ML-DFT-r2SCAN gives Co80Ta16W4 metallic glass (remark: a learned potential made the glass; the modulus is about 15% above a fully relaxed glass's) an elastic modulus (E) of 171 GPa.
an ML model of a dielectric-dependent hybrid with spin–orbit coupling predicts that SrSn0.75Zr0.25O3/LaScO3 on a (001) BaZr0.75Ti0.25O3 substrate (remark: this method failed a lab check) has an electron barrier from SrZr0.25Sn0.75O3 into LaScO3 of 1.52 eV.
an ML model of a dielectric-dependent hybrid with spin–orbit coupling predicts that β-Al0.5In0.25Ga1.25O3/β-AlGaO3 on a (−201) β-Al0.5Ga1.5O3 substrate (remark: this method failed a lab check) has an electron barrier from β-Al0.5In0.25Ga1.25O3 into β-AlGaO3 of 0.60 eV.
ML-DFT-r2SCAN gives Ag with Cl in solid solution (400 K) a grain-boundary segregation free energy ΔG_seg of -0.54 eV.
ML-GW (G0W0@r²SCAN) gives Li4ZnAlAs3 in Cm a predicted E_gap of 2.00 eV.
ML-DFT-r2SCAN predicts that FeZnSi in Cmcm has a B_0 of 139 GPa.
ML-DFT-r2SCAN predicts that the (131) surface of CaY5Au6 in Cmmm has a surface energy σ of 1.00 J/m².
ML-r²SCAN+U gives MgCoTi6O12 in Pmmm a B_0 of 194 GPa.